a-Si0.6Sc0.27La0.13O1.494N0.204; an ML model of a learned potential; mass density (ρ): 3.36 g cm⁻³
Cl12Cs5LaNaRh [C2/m]; ML-r2SCAN meta-GGA; ε_elec from r2SCAN: 2.83
Ba2O3Tc [Immm], paired Tc-on-Ba and Ba-on-Tc antisites, charge: 0; ML-r2SCAN meta-GGA; defect formation energy E_form of a closely spaced antisite pair: 5.64 eV
(010) CdSe3Zn2 surface [Cc]; ML-r²SCAN+rVV10; IP: 5.99 eV
ZnIn2Se4 [Fd-3m]; ML-r²SCAN+rVV10; estimated band gap: 0.87 eV
Cu2CdSiS4 [Pc]; ML-r²SCAN+rVV10; average linear thermal expansion coefficient at room temperature: 9.1 10⁻⁶/K
Ca4Ni8Se3S9 [Pnma]; ML-r2SCAN meta-GGA; valence-band hole effective mass: 2.18 mₑ
Mn8Pt3Rh [P2/m]; ML-r2SCAN meta-GGA; intrinsic resistivity at 300 K: 29.5 μΩ cm